{"formula": "Ge/Al0.75Ga0.25As0.5P0.5 on Si0.125Ge0.875(001)", "xc": "ML-HSE06+SOC", "remark": "this method failed a lab check", "ΔE_v (Ge relative to Al₀.₇₅Ga₀.₂₅As₀.₅P₀.₅) [eV]": 1.22}
{"formula": "CsHf₄Ti₂N₉O₁₅", "sg": "P1̄, #2", "xc": "ML-r2SCAN+rVV10", "effective mass of holes [mₑ]": 6.1}
{"formula": "Fe₂NpBr₈", "sg": "C2/m, #12", "xc": "ML-hybrid DFT (HSE06)", "estimated energy gap [eV]": 1.93}
{"formula": "P-6m2 MoP(0001) on P31c Si3N4(10-10), fit 2", "xc": "ML-r2SCAN+rVV10 with HSE06 band edges", "remark": "this method failed a lab check", "Schottky barrier to the conduction band [eV]": 3.95}
{"formula": "bilayer NbFeS4", "xc": "ML-r2SCAN+rVV10", "remark": "this method failed a lab check", "W_sep [J m⁻²]": 0.353}
{"formula": "Mn2Mo3O8", "sg": "P63mc", "case": "Mn migration by the vacancy mechanism, charge: 2, path: the easiest", "xc": "ML-HSE06 on a learned potential's paths", "migration energy [eV]": 0.97}
{"formula": "a-TiO₂–HfO₂–ZrO₂–Al₂O₃ (57.4 mol% TiO₂, 19.1 mol% HfO₂, 17 mol% ZrO₂, 6.4 mol% Al₂O₃)", "xc": "ML-DFT (r2SCAN)", "remark": "a learned potential made the glass", "ε_s": 23.5}
{"formula": "CoHf₂NbO₈", "sg": "P2, #3", "xc": "ML-DFT (r2SCAN)", "shear modulus G [GPa]": 85}
{"formula": "ML palladium disulfide on a zirconium silicon selenide electrode", "xc": "ML-r2SCAN+rVV10 with HSE06 band edges", "remark": "this method failed a lab check", "Schottky barrier to the conduction band [eV]": 0.92}
{"formula": "ThSi₁₇O₃₆", "sg": "I4̄, #82", "case": "neutral oxygen vacancy defect, under oxygen-rich conditions", "xc": "ML-DFT (r2SCAN)", "formation energy E_f [eV]": 5.02}
{"formula": "a-HfO₂–PbLu interface, with 4.5 O/nm² at the interface", "xc": "ML-DFT (r2SCAN)", "remark": "a learned potential made the glass", "rigid work of separation [J m⁻²]": 3.92}
{"formula": "amorphous Sn40Si39Sb21 oxide", "xc": "ML-DFT (r2SCAN)", "remark": "a learned potential made the glass", "ε_s": 9.2}
{"formula": "CaAl₂Te₂Se₂", "sg": "P312, #149", "case": "(101̄0) slab", "xc": "ML-r2SCAN+rVV10", "surface energy γ [J m⁻²]": 0.48}
{"formula": "barium aluminum pentafluoride", "sg": "C2/c, #15", "xc": "ML-r2SCANh", "remark": "without LO-TO splitting", "ω_max(Γ) [1/cm]": 675}
{"formula": "Sr3MgCd2P3H3", "sg": "P3", "xc": "ML-DFT (r2SCAN)", "electron band mass [mₑ]": 0.51}
{"formula": "Cd₂ZnSe₃", "sg": "Cc, #9", "xc": "ML-r2SCAN and r2SCAN+rVV10", "total (electronic + ionic) dielectric constant": 9.8}
{"formula": "a-Sb₁₇Te₅₇Se₂₆ (at.%)", "xc": "ML-r2SCAN+D3", "remark": "a learned potential made the glass", "estimated electronic gap not counting tail states [eV]": 0.91}
{"formula": "In₀.₆₈₇₅Ga₀.₃₁₂₅As₀.₂₅P₀.₇₅/aluminum arsenide on a (001) GaSb substrate", "xc": "ML-HSE06+SOC", "remark": "this method failed a lab check", "ΔE_v (In₀.₆₈₇₅Ga₀.₃₁₂₅As₀.₂₅P₀.₇₅ relative to AlAs) [eV]": 0.14}
{"formula": "Sr₂CaP₂", "sg": "Cmc2₁, #36", "case": "at a temperature of 300 K", "xc": "ML-DFT (r2SCAN)", "lattice contribution to thermal conductivity in the isotopically pure limit [W/m·K]": 1.98}
{"formula": "ditungsten carbide (101)–rhenium(0001) interface", "xc": "ML-r2SCAN+rVV10", "remark": "this method failed a lab check", "ideal work of separation [J m⁻²]": 4.80}
{"formula": "ML molybdenum disulfide on a zirconium carbide (100) electrode", "xc": "ML-r2SCAN+rVV10 with HSE06 band edges", "remark": "this method failed a lab check", "Schottky barrier to the conduction band [eV]": 0.17}
{"formula": "Mg₅PtAs₁₂O₃₆", "sg": "C2/m, #12", "xc": "ML-hybrid DFT (HSE06)", "estimated energy gap [eV]": 2.78}
{"formula": "Ca₂Ni₉O₁₃", "sg": "C2/m, #12", "xc": "ML-r2SCAN+U", "Drude plasma energy ħΩ_p [eV]": 1.17}
{"formula": "Pb2CdZnBr8", "sg": "P-3", "xc": "ML-r2SCAN+rVV10", "effective mass of holes [mₑ]": 2.22}